Predictions of a model fitted to DFT for real and hypothetical materials.

## Er(OH)2Cl in P21/m
ML-DFT-HSE06 results
double refraction: 0.059

## BaLaOF₃ in P4/nmm, no. 129
ML-DFT-r2SCAN results
double refraction: 0.048

## NaAlP₄O₁₂ in C2/m, no. 12
ML-DFT-r2SCAN results
double refraction: 0.021

## Ga2AlAs3 in I-4m2
ML-DFT-HSE06 results
double refraction: 0.007

## iron gallium chloride (FeGaCl₅) in C2/c, no. 15
ML-DFT-HSE06 results
double refraction: 0.067

## CaZn3S4 in Cm
ML-r2SCANh, of the electrons alone, at long wavelengths results
double refraction: 0.038

## Ba₂Mg₂As₂O in C2/m, no. 12
ML-r2SCAN and PBEsol+U results
double refraction: 0.226

## CaLaNiTaO₆ in P1̄, no. 2
ML-HSE06, on the structure from r2SCAN+U, of the electrons alone, at long wavelengths results
double refraction: 0.033